| Formula | Symmetry | Theory | Absorption cross section per particle volume (C_abs/V) for a small sphere immersed in water, 400 to 700 nm [μm²/μm³] |
|---|---|---|---|
| GaFeCu₄PtRhAu₄ | Cmcm | ML-r2SCAN | 17 |
| Ca₃Al₁₅CoNi₂Pd₁₈ | R3m | ML-r2SCAN | 24 |
| Y₃Ir₄Sb | R3̄m | ML-r2SCAN | 16 |
| UIrSb | Pnma | ML-r2SCAN | 12 |
| CrRuSb₆ | C2/m | ML-r2SCAN | 7.2 |
| Bi3Pd2Pt4Se6 | P2 | ML-r2SCAN+rVV10 | 13 |
| Ti2TaTe6 | C2/m | ML-r2SCAN+rVV10 | 15 |
| Mg6ZnHf5 | P2/m | ML-r2SCAN | 14 |
| La₂Rh₂Sc₃ | C2/m | ML-r2SCAN | 17 |
| YbAgGe | P6̄2m | ML-r2SCAN | 13 |
| TiW2Tc | F-43m | ML-r2SCAN | 10 |
| BaCaLiGeSi2 | Fmmm | ML-r2SCAN | 11 |